Machine-learning estimates for materials that may not exist:

* Ba2IrAuGe in P4/mmm: ML-DFT (r2SCAN) unscreened Drude ħω_p 3.37 eV
* trigonal PtRh2Pd2 intermetallic in No. 164: ML-DFT (r2SCAN) cohesive energy 4.94 eV per atom
* Ti15TcO24 in P1: ML-r2SCAN+U average sound speed v_avg 4.69 km/s
* tetragonal barium copper titanium oxide (BaCu2Ti2O7) in No. 139: ML-DFT (r2SCAN) maximum phonon frequency 773 cm^-1